crystalline Nb3Pd on amorphous Al2O3 | ML-r²SCAN (remark: a learned potential made the glass; this method failed a lab check) | gate electrode EWF: 4.1 eV